Machine-learning estimates, not calculations

Crystal, Symmetry, System, Functional, Result
α-quartz SiO2, -, Ca_Si-S_O pair, ML-predicted HSE06, binding energy evaluated at mid-gap 1.32 eV
wurtzite GaN, P63mc, nearest-neighbour pair of an interstitial Co atom and Ta on the Ga sublattice, ML-predicted HSE06, binding energy for Ta_Ga(0) + Co_i(+1) → Ta_Ga–Co_i(+1) 0.54 eV
bixbyite In2O3, Ia-3, complex of Nb in place of one In atom and a Ta atom occupying an In site, ML-estimated HSE06, pair binding energy (Nb_In(+2) + Ta_In(+2) → Nb_In–Ta_In(+4)) -1.14 eV
polar orthorhombic HfO2, -, nearest-neighbour configuration of Ti at a site normally held by Hf and the In-on-Hf substitution, ML-predicted HSE06, binding energy when E_F lies at the host's own trapped hole's level 0.04 eV
zinc-blende BN, -, one P atom in place of a host N atom next to the F_N substitutional defect, surrogate HSE06, complex binding energy with E_F at mid-gap 0.27 eV
zinc-blende GaAs, -, Cu_i-Mn_i complex, ML-estimated HSE06, defect-pair binding energy for Cu_i(-1) + Mn_i(0) → Cu_i–Mn_i(-1) 0.58 eV
monoclinic ZrO2, -, Al on Zr's site next to Zr on O's site, ML-predicted HSE06, "energy lowering upon pairing, Al_Zr(-1) + Zr_O(+2) → Al_Zr–Zr_O(+1) 2.51 eV"
α-Al2O3, -, Sn on the Al site beside a N_O substitution, ML-predicted HSE06, binding energy of the 0 complex 1.25 eV
HfZrO4, Pc, "Al on Hf's site next to Sb on Zr's site, an ordered alloy", ML-predicted HSE06, "complex binding energy, Al_Hf(-1) + Sb_Zr(-1) → Al_Hf–Sb_Zr(-2) 0.17 eV"
rutile GeO2, P42/mnm, substitutional Ga on the Ge site next to a single Mn interstitial, ML-HSE06, binding energy in the neutral charge state 3.61 eV
zinc-blende ZnS, -, C interstitial immediately neighbouring Sn substituting for Zn, estimated HSE06, binding energy (Fermi level at the valence band's top) -1.54 eV
β-Ga2O3, -, La-on-Ga substitution next to the O_i defect, ML-predicted HSE06, binding energy (positive if they attract) (Fermi level at the conduction band's bottom) 0.96 eV